Machine-learning estimates, not calculations

| formula | method | remark | ideal work of separation [J/m^2] |
|---|---|---|---|
| Fm-3m Ag(110) on I4/mcm Ta2Si(211) | ML-predicted r2SCAN+rVV10 | - | 2.59 |
| TiRe(100)/MgSb2O6(001) interface | ML-predicted r2SCAN+rVV10 | this method failed a lab check: work of separation | 4.8 |
| TaMoN(001)/CaHBr(001) interface | ML-predicted r2SCAN+rVV10 | this method failed a lab check: work of separation | 0.4 |
| TaNi3(100)/TlAgTe(001) interface | ML-predicted r2SCAN+rVV10 | this method failed a lab check: work of separation | 1.87 |
| LuIr2(100)/SnO(001) interface | ML-predicted r2SCAN+rVV10 | this method failed a lab check: work of separation | 1.85 |
| Au(100)/MgAg(110) interface | ML-predicted r2SCAN+rVV10 | - | 2.65 |
| TiS3(001)/monoclinic HfO2(10-1) interface | ML-predicted r2SCAN+rVV10 | - | 0.5 |
| ZrTe3(10-1)/LuPd(110) interface | ML-predicted r2SCAN+rVV10 | - | 1.89 |
| TiAl(001)/NaI(110) interface | ML-predicted r2SCAN+rVV10 | this method failed a lab check: work of separation | 0.72 |
| Pm-3m YPd3(100) on I4/mcm Hf2Si(101) | ML-predicted r2SCAN+rVV10 | - | 3.91 |
| Ag(100)/LaSF(101) interface | ML-predicted r2SCAN+rVV10 | this method failed a lab check: work of separation | 0.91 |
| YScO3(110)/LaRhO3(110) interface | ML-predicted r2SCAN+rVV10 | - | 2.05 |
| Ru2Si(001)/TiAl(001) interface | ML-predicted r2SCAN+rVV10 | - | 5.05 |
| hexagonal YSi2(11-20)/CrSb(10-10) interface | ML-predicted r2SCAN+rVV10 | - | 1.27 |
| NbSe2(0001)/InN(11-20) interface | ML-predicted r2SCAN+rVV10 | this method failed a lab check: work of separation | 0.58 |
| Fm-3m Co2FeAl(111) on Pbcm PbO(100) | ML-predicted r2SCAN+rVV10 | this method failed a lab check: work of separation | 1.1 |
| TaS3(10-2)/AgAlS2(101) interface | ML-predicted r2SCAN+rVV10 | this method failed a lab check: work of separation | 0.3 |
| HfMo2(110)/Ru7B3(11-20) interface | ML-predicted r2SCAN+rVV10 | - | 5.7 |
| Ir(001) on W2C(101) (ζ-Fe2N structure) | ML-predicted r2SCAN+rVV10 | this method has passed no lab check, and failed one on pairs that react | 5.38 |
| VP(10-10)/ScPtSb(100) interface | ML-predicted r2SCAN+rVV10 | this method failed a lab check: work of separation | 2.13 |
| Fm-3m Pt(111) on I41/amd YSi2(001) | ML-predicted r2SCAN+rVV10 | - | 4.05 |
| orthorhombic perovskite-type LaInO3(001) covered by Ta(110) | ML-predicted r2SCAN+rVV10 | this method failed a lab check: a work of adhesion's change between two substrates | 3.73 |
| TiIr3(100)/KGa3(112) interface | ML-predicted r2SCAN+rVV10 | this method failed a lab check: work of separation | 3.6 |
| La(001) on Hf-ended HfB2(0001) (aluminium diboride structure) | ML-predicted r2SCAN+rVV10 | this method has passed no lab check, and failed one on pairs that react | 2.6 |
| CuS2(100)/NbFeSb(100) interface | ML-predicted r2SCAN+rVV10 | this method failed a lab check: work of separation | 2.58 |
| SrNb4O6(001)/cubic HfO2(111) interface | ML-predicted r2SCAN+rVV10 | this method failed a lab check: work of separation | 1.44 |
| TlBiTe2(0001)/BaO2H2(001) interface | ML-predicted r2SCAN+rVV10 | - | 0.46 |
| Pmmn TaNi3(010) on I4/mmm NbPd3(001) | ML-predicted r2SCAN+rVV10 | - | 4.87 |
| Th3N4(0001)/Ba2ZnAs2(110) interface | ML-predicted r2SCAN+rVV10 | - | 0.68 |
| Sn(110)/Al(111) interface | ML-predicted r2SCAN+rVV10 | - | 1.32 |
| Cmcm CrB(111) on Pmmn Cu3Al(001) | ML-predicted r2SCAN+rVV10 | - | 3.23 |
| P42/mnm RuO2(100) on P212121 Ag2GeO3(011) | ML-predicted r2SCAN+rVV10 | this method failed a lab check: work of separation | 1.6 |